Rough figures, taken from calculations and perturbed at random

approximate HSE06 run on HfSiO4 (I41/amd, No. 141), oxygen monovacancy neighboring nitrogen replacing oxygen finished: trap depth Ec − Et (+2/+1) = 5.46 eV
approximate HSE06 run on monoclinic HfO2, oxygen interstitial neighboring an oxygen interstitial (remark: O_i–O_i(0) is lower with its parts further apart) finished: trap depth Ec − Et (+1/0) = 4.6 eV
approximate HSE06 run on quartz (SiO2) (P3221, No. 154), nitrogen replacing oxygen neighboring gallium replacing silicon (remark: the host may rearrange around Ga_Si–N_O(+3); Ga_Si–N_O(+3) may not be converged) finished: trap depth Ec − Et (+3/+1) = 7.29 eV
approximate HSE06 run on wurtzite GaN (P63mc, No. 186), nitrogen interstitial neighboring boron replacing gallium finished: trap depth Ec − Et (+1/0) = 1.33 eV
approximate HSE06 run on HfZrO4 (Pc, No. 7), hafnium monovacancy, ordered alloy structure (remark: v_Hf(0) can rearrange into a lower defect; the host may rearrange around v_Hf(0); the host may rearrange around v_Hf(-1); v_Hf can rearrange into a lower defect) finished: trap depth Ec − Et (0/-1) = 4.15 eV
approximate HSE06 run on m-ZrO2, niobium replacing zirconium neighboring germanium replacing zirconium finished: trap depth Ec − Et (+2/+1) = 4.62 eV
approximate HSE06 run on 2H-AlN, zinc replacing aluminum neighboring sulfur replacing nitrogen finished: trap depth Ec − Et (+1/0) = 5.86 eV
approximate HSE06 run on cubic diamond (C), germanium substitutional neighboring an arsenic substitutional (remark: As_C–Ge_C(-1) has rearranged away from the named sites; the host may rearrange around As_C–Ge_C(-1)) finished: trap depth Ec − Et (+1/-1) = 1.22 eV